ML-r2SCAN+U shifted to the HSE06 gap predicts that La2V4O13 (P21/c, monoclinic) has an Abbe number of 23.4.
ML-r2SCAN shifted to the HSE06 gap predicts that BaLa2PdO5 (P4/mbm, tetragonal) has an Abbe number of 28.3.
ML-r2SCAN shifted to the HSE06 gap gives Rb3ErSi2O7 (P63/mcm, hexagonal) an Abbe number of 63.
ML-r2SCAN shifted to the HSE06 gap gives Ba5(BO3)3Br (C2221, orthorhombic) an Abbe number of 51.7.
ML-r2SCAN+rVV10 shifted to the HSE06 gap predicts that Hf6H12LaO4N2I (P1, triclinic) has an Abbe number of 15.4.
ML-r2SCAN shifted to the HSE06 gap + SOC gives Sr8Mg6Si6Ge3Se2O38 (P212121) an Abbe number of 56.7.
ML-r2SCAN with independent particles and HSE06's gap predicts that BiSiBrF4 (P21/m) has an Abbe number of 13.0.
ML-r2SCAN+rVV10 shifted to the HSE06 gap predicts that CsCdIrCl6 (P312, trigonal) has an Abbe number of 28.9.
ML-r2SCAN shifted to the HSE06 gap gives BiGaZrO5 (C2/c, monoclinic) an Abbe number of 20.7.
ML-r2SCAN shifted to the HSE06 gap predicts that La3PdGd5O14 (P321) has an Abbe number of 22.3.
ML-r2SCAN shifted to the HSE06 gap predicts that LaSiF7 (P21/m) has an Abbe number of 123.
ML-r2SCAN+rVV10 shifted to the HSE06 gap predicts that P7H8MnO7 (P3221, trigonal) has an Abbe number of 21.7.
ML-r2SCAN shifted to the HSE06 gap gives RaZr4(PO4)6 (R-3, rhombohedral) an Abbe number of 50.4.
ML-r2SCAN+rVV10 shifted to the HSE06 gap gives Rb2CeBr8 (C2/m, monoclinic) an Abbe number of 7.6.
ML-r2SCAN+rVV10 shifted to the HSE06 gap gives Fr2As2S6 (Immm, orthorhombic) an Abbe number of 10.3.
ML-r2SCAN shifted to the HSE06 gap gives NaLi2SiF8 (P2/m, monoclinic) an Abbe number of 28.2.